Machine-learning estimates, not calculations

## SiC (F-43m), In migration by the interstitial mechanism, 3C, charge +3
ML-r²SCAN results
migration barrier: 2.85 eV

## zinc-blende GaAs (F-43m), As on Ga's site next to Sc on Ga's site
ML-estimated HSE06 results
remark: shallow levels aren't counted
trap level E_t − E_v (+/0): 0.79 eV

## bixbyite indium(III) oxide (No. 206), potassium interstitial complexed with a titanium dopant on an indium site
ML-estimated HSE06 results
E_bind for (Ti_In-K_i)•• from Ti_In• + K_i• (isolated defects minus complex): -0.19 eV

## hafnon (hafnium orthosilicate), gallium dopant on an oxygen site complexed with a cadmium dopant on a silicon site
ML-estimated HSE06 results
E_bind for neutral defects (isolated defects minus complex): 5.91 eV

## tetragonal SrTiO3 (I4/mcm), Ge on Ti's site next to Ta on Sr's site
ML-predicted HSE06 results
remark: shallow levels aren't counted
trap level E_t − E_v (2+/+): 3.1 eV

## aluminum nitride, yttrium dopant on an aluminum site complexed with a sulfur dopant on a nitrogen site
surrogate HSE06 results
remark: shallow levels aren't counted
trap level E_t − E_v (+/0): 5.04 eV

## monoclinic zirconium dioxide (No. 14), lithium interstitial complexed with a missing oxygen atom
surrogate HSE06 results
remark: shallow levels aren't counted
trap level E_t − E_v (3+/+): 3.45 eV

## LaAlO3 (R-3c), Mo migration by the interstitial mechanism, rhombohedral, charge +4
ML-estimated r²SCAN results
migration barrier: 2.54 eV

## hexagonal La2O3 (P-3m1), C on La's site next to Cl on O's site
surrogate HSE06 results
remark: shallow levels aren't counted
trap level E_t − E_v (3-/4-): 4.2 eV

## orthorhombic disilicon dinitride oxide (No. 36), interstitial carbon (C_i) diffusion, q = +4
ML-estimated r²SCAN results
migration barrier: 1.86 eV

## HZO (No. 7), strontium dopant on a zirconium site complexed with a rhenium dopant on a hafnium site, an ordered alloy
ML-predicted HSE06 results
E_bind for (Re_Hf-Sr_Zr)× from Re_Hf•• + Sr_Zr′′ (isolated defects minus complex): 0.94 eV

## monoclinic hafnia, calcium dopant on a hafnium site complexed with an arsenic dopant on an oxygen site
ML-estimated HSE06 results
remark: shallow levels aren't counted
trap level E_t − E_v (+/0): 2.68 eV

## corundum aluminum oxide (No. 167), migration of the I_O–v_O pair, q = +1
ML-r²SCAN results
migration barrier: 4.57 eV

## germanium, copper interstitial complexed with a single vacancy
ML-estimated HSE06 results
remark: shallow levels aren't counted
trap depth E_c − E_t (2-/3-): 0.21 eV

## IGZO (No. 10), strontium dopant on an indium site complexed with a silicon dopant on an indium site, an ordered alloy
ML-estimated HSE06 results
E_bind for (Si_In-Sr_In)× from Si_In• + Sr_In′ (isolated defects minus complex): 0.66 eV

## zircon-type ZrSiO4 (No. 141), interstitial selenium (Se_i) diffusion, q = +4
ML-estimated r²SCAN results
migration barrier: 1.79 eV